ML estimates for materials that may not exist (not simulated directly):

| formula | symmetry | case | theory | remark | result |
|---|---|---|---|---|---|
| cubic MgPd(110)/monoclinic LaTaO₄(100) contact, lattice match 3 | - | - | ML-r2SCAN+rVV10 with HSE06 band edges | this method failed a lab check | Schottky barrier to the conduction band 0.6 eV |
| Ba₂LuAl₂BiO₈ | Pnma, #62 | - | ML-r2SCAN | - | total (electronic + ionic) dielectric constant 17 |
| Na₄MoO₅ | C2/c, #15 | - | ML-r2SCAN+U | - | compression modulus 59 GPa |
| amorphous La₀.₄₈B₀.₃₁Si₀.₂₁O₁.₄₈₈N₀.₀₇₈ | - | - | ML-r2SCAN with HSE06's shift | a learned potential made the glass; this method failed a lab check | predicted Tauc-plot optical bandgap 5.5 eV |
| IrSi on InAlAs2(001) | - | - | ML-r2SCAN | - | interface energy 1.3 J m⁻² |
| tetragonal Ba₄Sb₂O(001)/rhombohedral Al₂O₃(011̄2) | - | - | ML-r2SCAN+rVV10 with HSE06 band edges | - | band offset VBM(Ba₄Sb₂O) − VBM(Al₂O₃) 4.2 eV |
| Co6Ge2C | P4/mmm | (104) surface | ML-r2SCAN | - | specific surface energy 1.6 J m⁻² |
| orthorhombic Rb₂S₃(100) grown on cubic InAs(110), lattice match 3 | - | - | ML-r2SCAN+rVV10 | this method failed a lab check | W_sep 0.6 J m⁻² |
| Sc₁₈Ge₂Mo₄O₄₃ | P2₁, #4 | (201̄) surface | ML-r2SCAN | - | ionisation energy 7.0 eV |
| CaIrGaSn | C2/m, #12 | (201̄) surface | ML-r2SCAN+rVV10 | - | WF 3.2 eV |
| β-AlGaO₃/β-(ScₓGa₁₋ₓ)₂O₃ (x = 0.375) heterojunction, coherently strained to (2̄01)-oriented β-Al₁.₂₅Ga₀.₇₅O₃ | - | - | an ML model of a dielectric-dependent hybrid + SOC | this method failed a lab check | band offset CBM(β-Sc₀.₇₅Ga₁.₂₅O₃) − CBM(β-AlGaO₃) -0.2 eV |
| Mn5B6 | Cmmm | (001) surface | ML-r2SCAN | - | WF 4.2 eV |
| strontium oxide (SrO) | P4/nmm, #129 | (001) surface | ML-r2SCAN+rVV10 | - | ionisation energy 3.7 eV |
| YCuO₃ | Pnma, #62 | - | ML-r2SCAN | - | effective mass of a hole (m*_h) 2.7 m₀ |
| amorphous Ta₃₇Ni₃₆Al₂₇ (at.%) | - | - | ML-r2SCAN | a learned potential made the glass | density (d) 10.9 g/cc |
| amorphous Co69B21Nb6Al4 | - | - | ML-r2SCAN | a learned potential made the glass; the modulus is about 15% above a fully relaxed glass's | elastic modulus (E) 185 GPa |